Estimated by a model fitted to DFT

Crystal & Method & Remark & Result \\
\hline
Imm2 Cu2SnTe3(121) on P-6m2 WC(11-20) & ML-estimated r2SCAN+rVV10 & - & work per unit area to separate the interface into two free surfaces 2.23 J m-2 \\
β-gallia-type Al$_2$O$_3$(100)/CuPd(110) interface & ML-estimated r2SCAN+rVV10 & this method failed a lab check: a work of adhesion's change between two substrates & reversible work per unit area to separate the interface into two free surfaces 0.78 J m-2 \\
bcc Na(110)/trigonal Ge$_2$Sb$_2$Te$_5$(0001) & ML-estimated r2SCAN+rVV10 & this method failed a lab check: work of separation & work per unit area to separate the interface into two free surfaces 0.87 J m-2 \\
WSi$_2$(110)/Zn(0001) interface & ML-estimated r2SCAN+rVV10 & this method has passed no lab check, and failed one on pairs that react & reversible work per unit area to separate the interface into two free surfaces 2 J m-2 \\
P-62m TaN(10-10) on Fm-3m ThN(100) & ML-estimated r2SCAN+rVV10 & - & work per unit area to separate the interface into two free surfaces 3.07 J m-2 \\
orthorhombic PtO$_2$(100)/rhombohedral SmSI(0001) & ML-estimated r2SCAN+rVV10 & - & work per unit area to separate the interface into two free surfaces 0.41 J m-2 \\
Chevrel-phase Mo$_3$Te$_4$(11$\bar{2}$0)/body-centered tetragonal In(001) & ML-estimated r2SCAN+rVV10 & - & work per unit area to separate the interface into two free surfaces 0.99 J m-2 \\
LiGaO$_2$(100)/Bi(0001) interface & ML-estimated r2SCAN+rVV10 & this method failed a lab check: a work of adhesion's change between two substrates & reversible work per unit area to separate the interface into two free surfaces 0.62 J m-2 \\
rhombohedral InF$_3$(01$\bar{1}$2)/TiSi2-type RuAl$_2$(111) & ML-estimated r2SCAN+rVV10 & - & work per unit area to separate the interface into two free surfaces 2.19 J m-2 \\
cubic BaNbO$_3$(111)/trigonal Ta$_2$C(01$\bar{1}$1) & ML-estimated r2SCAN+rVV10 & - & work per unit area to separate the interface into two free surfaces 2.57 J m-2 \\
hexagonal LaZn$_5$(0001)/rhombohedral KPrTe$_2$(0001) & ML-estimated r2SCAN+rVV10 & this method failed a lab check: work of separation & work per unit area to separate the interface into two free surfaces 0.49 J m-2 \\
δ-NbN(100)/cubic GeTe(111) & ML-estimated r2SCAN+rVV10 & this method failed a lab check: work of separation & work per unit area to separate the interface into two free surfaces 0.97 J m-2 \\
AlB2-type ThNi$_2$(10$\bar{1}$0)/triclinic CaGe$_2$O$_5$(10$\bar{1}$) & ML-estimated r2SCAN+rVV10 & this method failed a lab check: work of separation & work per unit area to separate the interface into two free surfaces 2.62 J m-2 \\
trigonal La$_2$O$_3$(01$\bar{1}$1)/tetragonal LaOF(101) & ML-estimated r2SCAN+rVV10 & - & work per unit area to separate the interface into two free surfaces 1.24 J m-2 \\
cubic CoSi(110)/tetragonal MgF$_2$(100) & ML-estimated r2SCAN+rVV10 & this method failed a lab check: work of separation & work per unit area to separate the interface into two free surfaces 0.28 J m-2 \\
orthorhombic Na$_3$AgO$_2$(001)/orthorhombic perovskite NaMgF$_3$(010) & ML-estimated r2SCAN+rVV10 & - & work per unit area to separate the interface into two free surfaces 1.01 J m-2 \\